Machine-learning estimates, not calculations

| compound | theory | remark | separation work [J m⁻²] |
|---|---|---|---|
| Fm-3m Pt(110) on R-3m RbTmO2(10-14) | ML-r²SCAN+rVV10 | this method failed a lab check: work of separation | 1.38 |